Approximate values from a learned model for possibly hypothetical materials:

With ML-r2SCAN+rVV10, we obtain for orthorhombic Te4 Tl2 Zn3 (Ibam, no. 72) a K0 of 28.9 GPa.
With ML-DFT (r2SCAN), we obtain for monoclinic Ba3 Ge2 La6 O16 (P2₁/c, no. 14) (at T = 300 K) a lattice thermal conductivity κ_pure of isotopically pure material of 1.37 W m-1 K-1.
With ML-DFT (PBEsol), we obtain for a (102) slab of tetragonal Bi1 Ca2 Pt1 (P4/mmm, no. 123) a WF of 3.29 eV.
With ML-hybrid DFT (HSE06), we obtain for Fe(TeO4)F (P-1) an ion-clamped dielectric constant of 3.71.
Calculations on a (111) slab of tetragonal Au2 Ni1 Pd1 (P4/mmm, no. 123) with ML-RPBE yield an E_ads(H) from RPBE of -0.21 eV.
Calculations on rhombohedral As1 F6 In1 (R3̄, no. 148) with ML-DFT (r2SCAN) yield a mh* of 3.24 m_0.
With ML-DFT (r2SCAN), we obtain for monoclinic Li1 O8 Pa2 Ta1 (P2, no. 3) an electron effective mass of 15.2 m_0.
Calculations on TiN(100) on hexagonal CdS(0001)B, coincidence cell 2 with ML-r2SCAN+rVV10 (remark: this method failed a lab check) yield an interface separation energy of 0.91 J/m².